Surrogate-model predictions

Formula & Theory & Remark & Work of separation W$_{sep}$ [J/m2] \\
\hline
Pm-3m KMgF3(100) on Amm2 KNbO3(100) & surrogate r2SCAN+rVV10 & - & 0.8 \\
Cmce Ga(111) on P63/mmc Ti2InN(0001) & surrogate r2SCAN+rVV10 & - & 3.8 \\
bcc Ta(110)/orthorhombic SrZnO$_2$(001) junction & surrogate r2SCAN+rVV10 & this method failed a lab check: work of separation & 3.4 \\
Fd-3m PrPt2(111) on Ccce AuSn4(110) & surrogate r2SCAN+rVV10 & - & 2.5 \\